Crystal & Symmetry & Functional & Bulk modulus K [GPa] \\
\hline
sodium zinc fluoride (NaZnF$_{3}$) & #63 & ML-r²SCAN & 76 \\
SnWSO$_{8}$ & #185 & ML-r²SCAN+rVV10 & 72 \\
Ca$_{15}$Th$_{8}$Ta$_{12}$N$_{40}$ & #20 & ML-r²SCAN & 160 \\
CeScGe & #139 & ML-r²SCAN & 62 \\
Y2Pt4P3 & Cmce & ML-r²SCAN & 164 \\
ordered SiTe$_{0.25}$Se$_{1.75}$ & #3 & ML-r²SCAN & 20.8 \\
Cd$_{3}$BeO$_{4}$ & #121 & ML-r²SCAN & 130 \\
Sr24ZnIn3Fe2Ni6 & P4/nmm & ML-r²SCAN & 22.1 \\
Sc$_{6}$SeS$_{5}$ & #164 & ML-r²SCAN+D4 & 104 \\
Cd$_{2}$In$_{12}$PSBr$_{17}$ & #6 & ML-r²SCAN+rVV10 & 17.6 \\
Li$_{2}$Zr$_{21}$O$_{6}$Sb$_{18}$ & #189 & ML-r²SCAN & 97 \\
BaEr2CuO5 & Pnma & ML-r²SCAN & 139 \\
Sr$_{2}$Cd$_{2}$As$_{3}$ & #12 & ML-r²SCAN+rVV10 & 52 \\
Cd$_{2}$MnTi$_{3}$O$_{8}$ & #198 & ML-r²SCAN & 149 \\
Ta$_{2}$TiB$_{6}$ & #191 & ML-r²SCAN & 300 \\
Sc$_{6}$In$_{2}$O & #123 & ML-r²SCAN & 81 \\
SnIrO$_{4}$ & #47 & ML-r²SCAN+rVV10 & 246 \\
HgZn$_{4}$BeTe$_{6}$ & #8 & ML-r²SCAN+rVV10 & 51.1 \\
PO(AsO$_{4}$) & #2 & ML-r²SCAN+rVV10 & 97 \\
NaLa$_{3}$SiSe$_{3}$ & #1 & ML-r²SCAN & 52 \\
(Si$_{6}$K$_{8}$N$_{2}$)(Si$_{6}$V$_{2}$F$_{4}$) & #2 & ML-r²SCAN+rVV10 & 35.8 \\
sodium disilicate (Na$_{2}$Si$_{2}$O$_{5}$) & #57 & ML-r²SCAN & 55 \\
Sr$_{4}$Ni$_{2}$O$_{7}$ & #64 & ML-r²SCAN+U & 114 \\
TiCo3 & I4/mmm & ML-r²SCAN & 182 \\
O$_{22}$H$_{22}$Cl$_{2}$Se$_{2}$ & #2 & ML-r²SCAN+rVV10 & 20.5 \\
Ni2IrTe4 & I4/m & ML-r²SCAN & 77 \\
DyNO$_{9}$F$_{2}$ & #59 & ML-r²SCAN+rVV10 & 24.6 \\
Sc$_{2}$BiWO$_{6}$ & #160 & ML-r²SCAN+U & 158 \\
Sc$_{5}$Bi$_{13}$Sb & #107 & ML-r²SCAN & 54 \\
HfLa$_{2}$GaTe & #123 & ML-r²SCAN & 64 \\
YHf$_{2}$N$_{3}$ & #139 & ML-r²SCAN & 240 \\
TlPb$_{3}$O$_{3}$F & #6 & ML-r²SCAN+rVV10 & 28.7 \\